Q: What does ML-HSE06 + spin-orbit coupling give for GaAs0.4375Sb0.5625/In0.75Al0.25P on InP(001) (remark: this method failed a lab check)?
A: The conduction-band edge of In0.75Al0.25P above that of GaAs0.4375Sb0.5625 is 0.1 eV.